monoclinic Ba3 F2 I2 La3 Se4 (No. 8) by ML-HSE -> estimated band-gap energy 0.00 eV
Cs4MnFe2MoSe8 (P1) by ML-HSE -> estimated band-gap energy 1.32 eV
triclinic Br1 Gd1 Mo1 O4 (No. 2) by ML-HSE -> estimated band-gap energy 2.94 eV
orthorhombic Na2 O3 Pb1 (No. 36) by an ML model of an optimally tuned hybrid -> estimated band-gap energy 3.33 eV
orthorhombic Ce3 S2 Sn1 (No. 59) by ML-HSE -> estimated band-gap energy 0.00 eV
rhombohedral C6 Cl5 La3 Sb4 (No. 166) by ML-HSE -> estimated band-gap energy 0.71 eV
trigonal La12 N16 U1 W1 (No. 143) by ML-HSE -> estimated band-gap energy 2.09 eV
RbZnIF2 (Cmcm) by ML-HSE -> estimated band-gap energy 4.40 eV
monoclinic Ag3 As2 O7 (No. 14) by ML-HSE -> estimated band-gap energy 1.21 eV
monoclinic As1 Bi1 Cs2 O4 (No. 5) by ML-HSE -> estimated band-gap energy 3.83 eV
monoclinic Ag1 Sb3 Te4 (No. 13) by ML-HSE -> estimated band-gap energy 0.00 eV
Ac2PSeF (I-4m2) by ML-HSE -> estimated band-gap energy 1.35 eV
tetragonal Mg1 Sn1 Te2 (No. 123) by ML-HSE -> estimated band-gap energy 0.00 eV
Ra4ZrSb4 (P-1) by ML-HSE -> estimated band-gap energy 1.27 eV
triclinic Al2 As1 Ga1 Se3 (No. 2) by ML-HSE -> estimated band-gap energy 2.01 eV
monoclinic Cd1 I1 Sb1 Se2 (No. 12) by ML-HSE -> estimated band-gap energy 1.70 eV
orthorhombic Hg1 S2 Tl2 (No. 22) by ML-HSE -> estimated band-gap energy 1.65 eV
Pb5ThHf4O15 (R3c) by ML-HSE -> estimated band-gap energy 4.03 eV
hexagonal S13 Si4 V4 (No. 194) by ML-HSE -> estimated band-gap energy 1.38 eV
monoclinic Ag2 F8 Sr1 Zr1 (No. 10) by ML-HSE -> estimated band-gap energy 4.25 eV
trigonal Cl1 O3 Rb1 U1 (No. 164) by ML-DD-RSH-CAM with spin-orbit coupling -> estimated band-gap energy 5.65 eV
tetragonal Be1 Li1 Ni1 S4 Sn1 (No. 82) by ML-HSE -> estimated band-gap energy 1.80 eV
monoclinic Cu2 Hg1 S2 Se2 Sn1 (No. 5) by ML-HSE06+D3 -> estimated band-gap energy 0.58 eV
Fr4Cs2Zn3Bi4As2Au6 (P-1) by ML-HSE -> estimated band-gap energy 1.22 eV